Estimated by a model fitted to DFT

ML-predicted r2SCAN+rVV10 gives cubic ZrO<sub>2</sub>(110) covered by TaO<sub>2</sub>(100) (remark: this method failed a lab check: work of separation) a work of separation W<sub>sep</sub> of 1.83 J m-2. ML-predicted r2SCAN+rVV10 gives B<sub>13</sub>C<sub>2</sub>(01-12) covered by Zr<sub>3</sub>AlN(001) a work of separation W<sub>sep</sub> of 4.14 J m-2. ML-predicted r2SCAN+rVV10 predicts that Rb<sub>2</sub>O(111) covered by ZrW<sub>2</sub>(111) (remark: this method failed a lab check: work of separation) has a work of separation W<sub>sep</sub> of 2.16 J m-2. ML-predicted r2SCAN+rVV10 predicts that YAlO<sub>3</sub>(100) covered by t-HfO<sub>2</sub>(100) has a work of separation W<sub>sep</sub> of 2.56 J m-2.